Estimates for ideal, clean interfaces

Formula & Method & Remark & Work of separation [J/m²] \\
\hline
Al(001) on a LaAlO$_3$(10$\bar{1}$0) substrate & surrogate r2SCAN+rVV10 & this method failed a lab check: a work of adhesion's change between two substrates & 1.01 \\
Re(0001) on a LaPO$_4$(001) substrate & surrogate r2SCAN+rVV10 & this method failed a lab check: a work of adhesion's change between two substrates & 1.01 \\
Pd$_2$Si(10$\bar{1}$0) deposited on TiRu(110) & surrogate r2SCAN+rVV10 & - & 4.07 \\
Hf(10$\bar{1}$1) deposited on Sm(0001) & surrogate r2SCAN+rVV10 & - & 2.7 \\
Ta$_2$Si(101) deposited on Co$_2$FeAl(100) & surrogate r2SCAN+rVV10 & - & 4.53 \\
BaAgP(10$\bar{1}$0) deposited on KBr(100) & surrogate r2SCAN+rVV10 & - & 0.43 \\
LaNbO$_4$(010) deposited on cubic GaN(110) & surrogate r2SCAN+rVV10 & - & 1.33 \\
MnSb(10$\bar{1}$0) deposited on MgAl$_2$O$_4$(110) & surrogate r2SCAN+rVV10 & this method failed a lab check: work of separation & 1.06 \\